Machine-learning estimates, not calculations

Within ML-estimated hybrid DFT (HSE06), the Al–C complex (Al_La–C_O) in hexagonal lanthanum sesquioxide is found to have a binding energy Eb for (Al_La-C_O)^{2-} formed from Al_La^{0} + C_O^{2-} (isolated defects minus complex) of 0.64 eV.
Within ML-estimated hybrid DFT (HSE06), the Be–vacancy complex (Be_W–V_W) in tungstenite (tungsten(IV) sulfide) (P63/mmc) is found to have a binding energy Eb for neutral pair from neutral constituents (isolated defects minus complex) of 1.6 eV.
The C–P complex (C_P–P_i) in zinc-blende gallium monophosphide was studied in estimated hybrid DFT (HSE06), where its binding energy Eb for (C_P-P_i)^{-} formed from C_P^{-} + P_i^{0} (isolated defects minus complex) equals 0.64 eV.
Within surrogate hybrid DFT (HSE06), O on Si's site next to Ta on C's site in 3C-SiC (F-43m) is found to have a binding energy Eb for Fermi energy at the conduction band edge (isolated defects minus complex) of 2.6 eV.
Within ML-estimated hybrid DFT (HSE06), the P–vacancy complex (P_As–V_Ga) in ZB gallium monoarsenide is found to have a binding energy Eb for (P_As-V_Ga)^{0} formed from P_As^{0} + V_Ga^{0} (isolated defects minus complex) of 0.24 eV.
Within surrogate hybrid DFT (HSE06), the Fe–Mn complex (Fe_Ga–Mn_Ga) in wurtzite gallium mononitride (P63mc) is found to have a binding energy Eb for (Fe_Ga-Mn_Ga)^{0} formed from Fe_Ga^{0} + Mn_Ga^{0} (isolated defects minus complex) of 0.22 eV.
The B–Sn complex (B_Al–Sn_Al) in θ-aluminum(III) oxide was studied in surrogate hybrid DFT (HSE06), where its binding energy Eb for Fermi energy at the conduction band edge (isolated defects minus complex) equals 0.67 eV.
As on O's site next to a vacancy of Hf in HfZrO4 (Pc) (an ordered alloy) was studied in ML-hybrid DFT (HSE06), where its binding energy Eb for Fermi level at the host's own trapped hole's level (isolated defects minus complex) equals 5.35 eV.
The Cd–P complex (Cd_In–P_O) in bixbyite diindium trioxide (Ia-3) was studied in surrogate hybrid DFT (HSE06), where its binding energy Eb for Fermi energy at mid-gap (isolated defects minus complex) equals 2.98 eV.
Within ML-estimated hybrid DFT (HSE06), the C–Ni complex (C_Ge–Ni_i) in germanium-I is found to have a binding energy Eb for (C_Ge-Ni_i)^{0} formed from C_Ge^{0} + Ni_i^{0} (isolated defects minus complex) of 0.21 eV.
Within surrogate hybrid DFT (HSE06), the Al–Au complex (Al_Ge–Au_Si) in zinc-blende Si0.5Ge0.5 (atomically ordered alloy) is found to have a binding energy Eb for (Al_Ge-Au_Si)^{-} formed from Al_Ge^{-} + Au_Si^{0} (isolated defects minus complex) of 0.45 eV.
Within estimated hybrid DFT (HSE06), the Na–Si complex (Na_i–Si_i) in c-elemental silicon is found to have a binding energy Eb for (Na_i-Si_i)^{-} formed from Na_i^{+} + Si_i^{-} + e⁻ (isolated defects minus complex) of 1.23 eV.
Within surrogate hybrid DFT (HSE06), the Li–W complex (Li_Hf–W_Hf) in monoclinic hafnium(IV) oxide (P21/c) is found to have a binding energy Eb for (Li_Hf-W_Hf)^{3-} formed from Li_Hf^{3-} + W_Hf^{0} (isolated defects minus complex) of 0.17 eV.
Within ML-estimated hybrid DFT (HSE06), Be on Al's site next to interstitial Na in wurtzite AlN (P63mc) is found to have a binding energy Eb for (Be_Al-Na_i)^{0} formed from Be_Al^{-} + Na_i^{+} (isolated defects minus complex) of 1.12 eV.
Within ML-hybrid DFT (HSE06), the Sn–Na complex (Sn_Ga–Na_i) in β-gallium sesquioxide is found to have a binding energy Eb for (Sn_Ga-Na_i)^{0} formed from Sn_Ga^{+} + Na_i^{+} + 2 e⁻ (isolated defects minus complex) of -0.27 eV.
The Ge–Hf complex (Ge_Zn–Hf_Zn) in InGaZnO4 (indium gallium zinc oxide) (P2/m) (atomically ordered alloy) was studied in ML-predicted hybrid DFT (HSE06), where its binding energy Eb for (Ge_Zn-Hf_Zn)^{2+} formed from Ge_Zn^{2+} + Hf_Zn^{2+} + 2 e⁻ (isolated defects minus complex) equals -0.73 eV.
Within ML-estimated hybrid DFT (HSE06), the Br–Nb complex (Br_Se–Nb_W) in 2H-tungsten(IV) selenide is found to have a binding energy Eb for (Br_Se-Nb_W)^{0} formed from Br_Se^{+} + Nb_W^{-} (isolated defects minus complex) of 0.58 eV.
Within ML-predicted hybrid DFT (HSE06), the B–Na complex (B_Hf–Na_Si) in hafnon (hafnium(IV) silicate) is found to have a binding energy Eb for Fermi energy at mid-gap (isolated defects minus complex) of 0.24 eV.
Within ML-hybrid DFT (HSE06), Ag on Zr's site next to Ca on Zr's site in monoclinic ZrO2 (P21/c) is found to have a binding energy Eb for neutral pair from neutral constituents (isolated defects minus complex) of 0.94 eV.
Within ML-hybrid DFT (HSE06), C on In's site next to W on In's site in zinc-blende InP (F-43m) is found to have a binding energy Eb for neutral pair from neutral constituents (isolated defects minus complex) of 0.81 eV.
Within ML-predicted hybrid DFT (HSE06), the C–Nb complex (C_B–Nb_B) in h-boron nitride is found to have a binding energy Eb for (C_B-Nb_B)^{-} formed from C_B^{0} + Nb_B^{-} (isolated defects minus complex) of 1.35 eV.
Within ML-predicted hybrid DFT (HSE06), Se on S's site next to interstitial Na in 2H-MoS2 (P63/mmc) is found to have a binding energy Eb for Fermi energy at the valence band edge (isolated defects minus complex) of -0.06 eV.
Within ML-estimated hybrid DFT (HSE06), the C–O complex (C_O–O_i) in cubic yttrium sesquioxide is found to have a binding energy Eb for Fermi energy at mid-gap (isolated defects minus complex) of 4.65 eV.
Within ML-hybrid DFT (HSE06), the Al–I complex (Al_Ga–I_Sb) in zinc-blende gallium(III) antimonide is found to have a binding energy Eb for (Al_Ga-I_Sb)^{2+} formed from Al_Ga^{0} + I_Sb^{2+} (isolated defects minus complex) of 0.11 eV.